Properties predicted by machine learning for possibly hypothetical materials (not simulated directly)

ML-r²SCAN+rVV10 with HSE06 band edges gives P31c Ge3N4(10-10) on C2/c Li3TaO4(001) a valence band offset of Ge₃N₄ with respect to Li₃TaO₄ of 1.82 eV.